Surrogate-model predictions for known or invented materials (not calculations):

Formula & Symmetry & System & Method & Remark & Result \\
\hline
amorphous Si0.61Al0.19Ta0.2O1.045N0.64 & - & - & an ML model of a learned potential & - & volumetric mass density 3.96 g/cc \\
Rb6Ta4Ge8Te6S27 & C2/c, #15 & - & ML-r²SCAN+rVV10 & - & predicted E_gap 1.53 eV \\
CuInGa & F-43m, #216 & - & ML-DFT-r2SCAN & - & predicted E_gap 0.00 eV \\
HgCdS (Hg fraction 0.625)/In0.4375Al0.1875Ga0.375As heterojunction on In0.375Al0.625As(001) & - & - & ML-HSE06 + SOC & this method failed a lab check & valence band lineup (Hg0.625Cd0.375S measured from In0.4375Al0.1875Ga0.375As) -0.67 eV \\
monolayer phosphorene in contact with PdTe2 & - & - & ML-r²SCAN+rVV10 with HSE06 band edges & this method failed a lab check & Schottky barrier to the conduction band 0.79 eV \\
Pr2B & R-3m, #166 & - & ML-DFT-r2SCAN & - & shear modulus of elasticity 15.9 GPa \\
Ba10Zn2Ga3Sb11 & P-3m1, #164 & - & ML-DFT-HSE06 & - & predicted E_gap 0.23 eV \\
AgAl3As2S2 & P-4m2, #115 & vacancy-mediated Ag self-diffusion, ion charge: 1, path: the easiest & ML-HSE06 on a learned potential's paths & - & migration barrier Em 0.53 eV \\
TaNi2 on β-Ga2O3(010) & - & - & ML-DFT-r2SCAN & - & interfacial energy γ 1.30 J/m² \\
NaLi2CeSb2 & P-3m1 & - & ML-DFT-r2SCAN & - & predicted E_gap 0.48 eV \\
Ho on CdTe(001) & - & - & ML-DFT-r2SCAN & - & interfacial energy γ -1.79 J/m² \\
Mo5Si2 & Pmm2, #25 & (121) slab & ML-DFT-r2SCAN & - & work function 4.33 eV \\
ZnCdGe2Sb4 & P21/c, #14 & - & ML-DFT-r2SCAN & without LO-TO splitting & maximum zone-center phonon frequency (no LO-TO splitting) 237 cm-1 \\
TaGa3BrO6 & Pna21, #33 & - & ML-DFT-r2SCAN & - & shear modulus of elasticity 41.3 GPa \\
tetragonal YPO4(110) on orthorhombic BaSiN2(010) & - & - & ML-r²SCAN+rVV10 with HSE06 band edges & - & valence band lineup (YPO4 measured from BaSiN2) -5.91 eV \\
amorphous Si61Ta39 oxynitride with 11% N & - & - & ML-DFT-r2SCAN & a learned potential made the glass & predicted Eg including tail states 3.01 eV \\